compound & symmetry & system & functional & remark & result \\
\hline
amorphous zirconium silicon hafnium oxide (Zr0.69Si0.23Hf0.08O2) & - & - & ML-r²SCAN+rVV10 & a learned potential made the glass & Young's modulus 121 GPa \\
Nd8Si8Bi2O31 & P-1 & - & ML-HSE06 & 4f levels left out & estimated band gap 5.35 eV \\
amorphous Ta–Sb–Se (73 at.% Ta, 6 at.% Sb and 21 at.% Se) & - & - & ML-r²SCAN+rVV10 & a learned potential made the glass & density 13.49 g/cm³ \\
TlBaHfNbO6 & F-43m & (110) surface plane & ML-r2SCAN & - & ionization potential 5.84 eV \\
Ca2CuZn2P3 & P6_3/mmc & - & ML-r2SCAN & without LO-TO splitting & top optical phonon 329 cm⁻¹ \\
CrThO2(OH)2 & C2/m & (100) surface & ML-r²SCAN+rVV10 & - & ionization potential 4.40 eV \\
Ca3Zn2P2Se2 & Pnnm & - & ML-r2SCAN & - & electronic permittivity by r2SCAN 7.13 \\
Bi2(SeS3)2(SeS4) & C2/c & neutral Se vacancy, Se-rich & ML-r2SCAN & - & defect formation energy 0.53 eV \\